Rough figures, taken from calculations and perturbed at random.

Density functional theory with approximate hybrid DFT (HSE06) puts the valence-band edge of In0.5Al0.5P above that of In0.5Ga0.5P for the interface of In0.5Al0.5P grown on (001) In0.5Ga0.5P at -0.2 eV.
The φBn that approximate r2SCAN with HSE06 band edges assigns to the TiIr/GaSb(110) contact (remark: this method failed its lab check) is about -0.1 eV.
Within the approximate DFT (r2SCAN) approximation, the impurity-vacancy binding energy (positive for attraction) for diffusion of the W_Al-Va_Al complex in Al takes the value 0.0 eV.
For the gallium-tin pair (Ga_As–Sn_Ga) in GaAs (remark: Ga_As–Sn_Ga(0) can rearrange into a lower defect), we find the approximate hybrid DFT (HSE06) binding energy of the complex (energy cost of separating the pair) for neutral defects to be 1.94 eV.
Result for the cubic antiperovskite Sr3BiN(110)/TiO2(101) [I41/amd] interface, approximate r2SCAN+rVV10 with HSE06 band edges level, conduction-band edge of the film above that of the substrate: about 0.73 eV.
The approximate hybrid DFT (HSE06) data give the (0/-1) acceptor level above the valence band for La on Hf's site next to Y on Hf's site in HfSiO4 (I41/amd) as about 0.73 eV.
In the case of substitutional Te on Ge or Si sites at the Si0.5Ge0.5/Ge(001) interface (0.78×10¹⁴/cm²) (remark: the alloy is an ordered stand-in), the energy of segregation from the germanium interior to the interface from approximate DFT (r2SCAN) is about -0.17 eV.
If approximate hybrid DFT (HSE06) is used for the boron-carbon pair (B_N–C_N) in hexagonal BN (remark: B_N–C_N(+3) may not be converged), the resulting metastable (+3/+2) triple donor level above the valence band is about 0.47 eV.
The value we adopt for the approximate DFT (r2SCAN) segregation energy E_seg from the In0.5Ga0.5P interior of scandium incorporated on aluminum, gallium or indium sites at the interface between In0.5Al0.5P and the In0.5Ga0.5P(001) substrate (0.78×10¹⁴/cm²) is -0.02 eV.
For reference, the approximate DFT (r2SCAN) highest TS energy among impurity hops for diffusion of the S_P-Va_P complex in GaP (+2 charge state) (remark: The guest and the vacancy have formal charges of one sign, so they may repel, and be kept together only by the definition) is 2.23 eV.
